Neural-network predictions (not calculations):

With ML-HSE06 with spin–orbit coupling, we obtain for the GaAsP (12.5% P)/SiGe (31.25% Ge) heterojunction, pseudomorphic on GaAs(001) (remark: this method failed a lab check) a band offset CBM(Si0.6875Ge0.3125) − CBM(GaAs0.875P0.125) of -0.46 eV.
Calculations on CaClCuO3Sm in P4/nmm, no. 129 with ML-r2SCAN yield a shear modulus G of 47.4 GPa.
With ML-r2SCAN, we obtain for amorphous SiO2/HfO2 with an oxide layer of 50% Eu and 50% V (remark: a learned potential made the glass; this method failed a lab check; the HfO2 is largely crystalline) a threshold voltage shift ΔV_th of -0.274 V.
Calculations on C4H2KI5O6 in P21/c, no. 14 with ML-r²SCAN+rVV10 yield an estimated E_g of 2.09 eV.
With ML-r2SCAN, we obtain for AuBi2Fe13Pd2 in Cm, no. 8 a B_0 of 118 GPa.
With ML-r²SCAN+rVV10, we obtain for the interface between Al (111) and rock salt-structured LiCl (110) (remark: this method failed a lab check) a reversible work per unit area to separate the interface into two free surfaces of 0.32 J/m^2.
With ML-HSE06 with spin–orbit coupling, we obtain for the InPSb (6.25% Sb)/InAlAs (75% In) heterojunction, pseudomorphic on InP(110) (remark: this method failed a lab check) a band offset CBM(In0.75Al0.25As) − CBM(InP0.9375Sb0.0625) of -0.03 eV.
Calculations on 1L antimonene in contact with Ag (100) with ML-r²SCAN+rVV10 yield a W_ad (unrelaxed) of 0.89 J/m^2.
Calculations on Mg3Mo7O24 in P42/n, no. 86 with ML-r²SCAN+U (remark: without LO-TO splitting) yield a highest Γ-point phonon frequency of 1025 cm^-1.
With ML-HSE06 with spin–orbit coupling, we obtain for the Ge/AlAsP (6.25% P) heterojunction, pseudomorphic on Si0.25Ge0.75(001) (remark: this method failed a lab check) a band offset VBM(Ge) − VBM(AlAs0.9375P0.0625) of 1.27 eV.
Calculations on Ga15Ge20S65 glass (at.%) with ML-HSE06 (remark: a learned potential made the glass) yield an estimated E_g excluding tail states of 2.83 eV.
With ML-r²SCAN+rVV10 with HSE06 band edges, we obtain for 1L WSe2 in contact with Rh (100) (remark: this method failed a lab check) an electron Schottky barrier of 0.96 eV.
Calculations on Cr2Cu7Fe8S8Te6 in P4/mmm, no. 123 with ML-r2SCAN yield a B_0 of 50.4 GPa.
Calculations on the (110) surface of ScGa5WO12 in Pmm2 with ML-r2SCAN yield an ionization energy of 7.32 eV.
Calculations on (La2O3)0.461(Nb2O5)0.278(HfO2)0.261 glass with ML-r²SCAN+rVV10 (remark: a learned potential made the glass) yield a density ρ of 6.22 g/cm3.
Calculations on CsIO6Pt in P312, no. 149 with ML-r2SCAN yield an ε_s of 7.0.
Calculations on a dilute Co dopant in V in Im-3m, no. 229 with ML-r2SCAN yield a dissolution energy from the elemental solute of -0.39 eV.
With ML-r2SCAN, we obtain for K2NdScSe4 in P4/mmm, no. 123 an E_form of -1.90 eV/atom.
Calculations on BiO12Ra2W3 in P21/c, no. 14 with ML-r²SCAN+U yield a CBM effective mass of 3.2 m₀.
Calculations on a lithium-on-strontium substitution (Li_Sr) in CaSnSr in Pnma, no. 62 with ML-r²SCAN with HSE06 band edges (remark: further charges may be stable) yield a (0/-) acceptor level above the valence band of 0.00 eV.
Calculations on the interface between CoAl (110) and Mo-terminated cubic perovskite-structured SrMoO3 (001) with ML-r²SCAN+rVV10 (remark: this method failed a lab check) yield a reversible work per unit area to separate the interface into two free surfaces of 2.23 J/m^2.
Calculations on Ag3Al2Ir7Mg43 in Pc, no. 7 with ML-r2SCAN yield an E_form of -0.20 eV/atom.
Calculations on the CuAl/AlGaAs2 (001) metal-semiconductor junction with ML-r²SCAN with HSE06 band edges (remark: this method failed a lab check) yield an electron Schottky barrier of 0.88 eV.
With ML-DD-RSH-CAM, we obtain for a protactinium antisite on the oxygen site (Pa_O) in IO6Pa in R-3, no. 148 (remark: further charges may be stable) a (+/0) donor level above the valence band of 3.87 eV.
Calculations on the MgSe/InAlAs (18.75% In) heterojunction, pseudomorphic on GaAs(001) with ML-HSE06 with spin–orbit coupling (remark: this method failed a lab check) yield a band offset CBM(In0.1875Al0.8125As) − CBM(MgSe) of -0.07 eV.
Calculations on IrSiY in P213, no. 198 with ML-r2SCAN yield a ħω_p of 2.79 eV.
With ML-r²SCAN+rVV10, we obtain for BeIn2O4 in P-42m a CBM effective mass of 0.29 m₀.
Calculations on MnNa2Se6Si2 in I4/mcm, no. 140 with ML-r²SCAN+rVV10 yield a hole mass of 2.88 m₀.
Calculations on Mg3Nb6O11 (01-12) deposited on SrZn2P2 (0001) with ML-r²SCAN+rVV10 with HSE06 band edges yield a band offset VBM(Mg3Nb6O11) − VBM(SrZn2P2) of 0.28 eV.
With ML-r²SCAN+rVV10 with HSE06 band edges, we obtain for BaMg2Bi2 (0001) deposited on TiS3 (10-1) a band offset VBM(BaMg2Bi2) − VBM(TiS3) of 1.01 eV.
Calculations on Ni2SbTe in Pbcm, no. 57 with ML-optB86b-vdW yield an E_form of -0.24 eV/atom.
Calculations on the Pt impurity in HCP Co at T = 400 K with ML-r2SCAN yield a Gibbs free energy of grain boundary segregation of -0.25 eV.